Values estimated by a neural network for known or invented materials (not calculations)

Calculations on an interstitial hydrogen atom in Rb$_2$PtSeS [Imm2, no. 44] (in the growth that favours it most) with ML-r2SCAN with HSE06 band edges (remark: further charges may be stable) yield a formation energy with Fermi level in mid gap of 1.80 eV.
Calculations on Ca$_3$ErTaMoO$_{10}$ [I$\bar{4}$, no. 82] with ML-DFT-HSE06 yield an electronic permittivity of 3.96.